Formula  Space group  Theory  Result
trigonal La2O6W  P-31m, trigonal  ML-DFT (r2SCAN)  static dielectric constant ε0 34.1
F-43m BeS(110) on I-42d CuInS2(103)  -  ML-r2SCAN+rVV10 with HSE06 band edges  band offset VBM(BeS) − VBM(CuInS2) -1.38 eV